Estimated by a model fitted to DFT

Within ML-estimated r2SCAN+rVV10, Fm-3m Yb(100) on Pnma NdScO3(100) (remark: this method failed a lab check: work of separation) is found to have a work of separation of 1.39 J/m². Within ML-estimated r2SCAN+rVV10, an I41/amd Mo2N (001)/Fm-3m TaC (100) stack is found to have a work of separation of 4.57 J/m².